These calculated values have been blurred a little, so none is exact

Q: What does approximate HSE06 give for a vacancy on the Cd sublattice complexed with a vacancy on the Cd sublattice in zinc-blende cadmium(II) telluride (remark: v_Cd–v_Cd(0) can rearrange into a lower defect; the host may rearrange around v_Cd–v_Cd(0); v_Cd–v_Cd can rearrange into a lower defect)?
A: The binding energy Eb ((V_{Cd}-V_{Cd})[0] from V_{Cd}[0] + V_{Cd}[0], positive = bound) is 1.11 eV.

Q: What does approximate HSE06 give for Sn on Ga's site next to interstitial O in InGaZnO4 (space group P2/m) (an ordered alloy) (remark: Sn_Ga–O_i(+1) is lower with its parts further apart)?
A: The binding energy Eb ((Sn_{Ga}-Oᵢ)[1+] from Sn_{Ga}[1+] + Oᵢ[0], positive = bound) is -0.63 eV.

Task: estimate the approximate HSE06 result for an O-on-N antisite complexed with B substituting for Si in orthorhombic Si₂N₂O (disilicon dinitride oxide) (space group Cmc2₁, orthorhombic).
Answer: binding energy Eb ((B_{Si}-O_{N})[1+] from B_{Si}[0] + O_{N}[1+], positive = bound) 1.11 eV

Q: What does approximate HSE06 give for interstitial H complexed with interstitial H in h-boron nitride (space group P6₃/mmc, hexagonal) (remark: H_i–H_i(+2) is lower with its parts further apart)?
A: The binding energy Eb (Fermi energy at the valence band edge, positive = bound) is -0.77 eV.

Q: What does approximate HSE06 give for a vacancy on the O sublattice complexed with Y substituting for Hf in monoclinic ordered Hf₀.₅Zr₀.₅O₂ (space group Pc, monoclinic) (an ordered alloy)?
A: The binding energy Eb ((Y_{Hf}-V_{O})[0] from Y_{Hf}[1−] + V_{O}[1+], positive = bound) is 0.85 eV.

Task: estimate the approximate HSE06 result for C on Al's site next to Ti on Al's site in α-Al2O3 (space group R-3c) (remark: C_Al–Ti_Al(-4) has rearranged away from the named sites; the host may rearrange around C_Al–Ti_Al(-4); the host may rearrange around C_Al(-3)).
Answer: binding energy Eb ((C_{Al}-Ti_{Al})[4−] from C_{Al}[3−] + Ti_{Al}[1−], positive = bound) 0.93 eV

Task: estimate the approximate HSE06 result for Al on Ga's site next to a vacancy of N in wurtzite GaN (space group P63mc).
Answer: binding energy Eb (neutral pair from neutral constituents, positive = bound) -0.61 eV

Q: What does approximate HSE06 give for Al on Hf's site next to Lu on Hf's site in monoclinic HfO2 (space group P21/c) (remark: the host may rearrange around Al_Hf–Lu_Hf(0))?
A: The binding energy Eb (neutral pair from neutral constituents, positive = bound) is 1.3 eV.

Task: estimate the approximate HSE06 result for Ge on Si's site next to interstitial H in 4H-SiC (space group P63mc).
Answer: binding energy Eb ((Ge_{Si}-Hᵢ)[1−] from Ge_{Si}[0] + Hᵢ[1−], positive = bound) -0.16 eV

Task: estimate the approximate HSE06 result for Ti substituting for Mo complexed with N substituting for S in 2H-moly disulfide.
Answer: binding energy Eb ((N_{S}-Ti_{Mo})[2−] from N_{S}[1−] + Ti_{Mo}[1−], positive = bound) -0.06 eV

Q: What does approximate HSE06 give for Al on Si's site next to a vacancy of Si in diamond cubic Si (space group Fd-3m)?
A: The binding energy Eb ((Al_{Si}-V_{Si})[0] from Al_{Si}[1−] + V_{Si}[1+], positive = bound) is 1.54 eV.

Q: What does approximate HSE06 give for S substituting for N complexed with Ga substituting for Al in wurtzite aluminium nitride (space group P6₃mc, hexagonal)?
A: The binding energy Eb (Fermi energy at mid-gap, positive = bound) is 0.23 eV.

Q: What does approximate HSE06 give for C substituting for N complexed with Al substituting for Si in β-trisilicon tetranitride?
A: The binding energy Eb ((Al_{Si}-C_{N})[0] from Al_{Si}[1−] + C_{N}[1+], positive = bound) is 0.66 eV.

Task: estimate the approximate HSE06 result for a vacancy on the As sublattice complexed with O substituting for As in zinc-blende aluminium arsenide (remark: the host may rearrange around O_As–v_As(+2); O_As–v_As can rearrange into a lower defect).
Answer: binding energy Eb ((O_{As}-V_{As})[2+] from O_{As}[1+] + V_{As}[1+], positive = bound) 0.27 eV

Task: estimate the approximate HSE06 result for a vacancy on the O sublattice complexed with Sb substituting for Ge in argutite (germanium(IV) oxide).
Answer: binding energy Eb ((Sb_{Ge}-V_{O})[3+] from Sb_{Ge}[1+] + V_{O}[2+], positive = bound) -1.89 eV

Q: What does approximate HSE06 give for Hf substituting for Si complexed with F substituting for O in alpha-quartz silicon(IV) oxide (space group P3₂21, trigonal) (remark: the host may rearrange around F_O(0))?
A: The binding energy Eb (neutral pair from neutral constituents, positive = bound) is 0.27 eV.